Machine-learning estimates for possibly hypothetical materials:

formula; space group; system; theory; result
LaPdRhSi; P3̄m1, No. 164; -; ML-r²SCAN; unscreened plasma energy of the conduction electrons 4.61 eV
Sc₂SiTe₅; P3̄1m, No. 162; -; ML-r2SCAN+rVV10; imaginary part of the dielectric constant due to interband transitions at 1.25 eV 6.9
Mg₄Rh₇Sn₆; Im3̄m, No. 229; -; ML-r²SCAN; cohesive energy including spin-orbit coupling 4.09 eV/atom
Ag₂HfO₃; C2/m, No. 12; at 300 K; ML-r2SCAN+U; frequency ω at which the normalized cumulative κL reaches 50% 54.1 cm-1